Estimated by a model fitted to DFT

At the ML-estimated HSE06 hybrid DFT level, a defect pair of a Mg-for-Hf substitution and a Br-for-O substitution (Mg_Hf–Br_O) in ferroelectric orthorhombic hafnium(IV) oxide shows a pair binding energy (positive if bound) for E_F at the CBM of 0.52 eV. According to estimated r2SCAN meta-GGA, the Nb–vacancy pair moving on the Ga sublattice in wurtzite gallium mononitride (q=-3) has a migration barrier of 2.57 eV. According to surrogate HSE06 hybrid DFT, a defect pair of a Sn-for-Si substitution and a Cl-for-C substitution (Sn_Si–Cl_C) in 4H-carborundum (remark: shallow levels aren't counted) has a (1+/0) donor level above the valence band of 2.57 eV. According to ML-predicted HSE06 hybrid DFT, F on O's site next to Na on Zr's site in HfZrO4 [Pc] (an ordered alloy) (remark: shallow levels aren't counted) has a (0/2-) transition level above the valence band of 1.46 eV. At the ML-HSE06 hybrid DFT level, K on Zr's site next to Se on O's site in monoclinic ZrO2 [P21/c] shows a pair binding energy (positive if bound) for Fermi level at the host's own trapped hole's level of 1.08 eV. According to surrogate HSE06 hybrid DFT, a defect pair of a Mo-for-Zn substitution and an Al-for-Zn substitution (Mo_Zn–Al_Zn) in zincite (zinc monoxide) has a pair binding energy (positive if bound) for Al_Zn (q = +1) + Mo_Zn (q = +3) ⇌ (Al_Zn–Mo_Zn) (q = +4) of -1.41 eV. According to ML-estimated HSE06 hybrid DFT, a defect pair of a Si-for-O substitution and a N-for-O substitution (Si_O–N_O) in α-aluminum(III) oxide (remark: shallow levels aren't counted) has a (3+/1+) transition level below the conduction band of 5.17 eV. At the ML-predicted HSE06 hybrid DFT level, a defect pair of a Zn-for-Ge substitution and a K-for-Ge substitution (Zn_Ge–K_Ge) in rutile germanium(IV) oxide [P42/mnm, tetragonal] shows a pair binding energy (positive if bound) for K_Ge (q = -1) + Zn_Ge (q = -2) ⇌ (K_Ge–Zn_Ge) (q = -3) of 0.19 eV.